ML-r2SCAN meta-GGA gives a solid solution of thallium in iridium at a temperature of 650 K a free energy of segregation to grain boundaries of -1.13 eV. ML-r2SCAN+rVV10 predicts that C17H12N2O3 (No. 9) has a mean electron effective mass of 7.5 electron masses.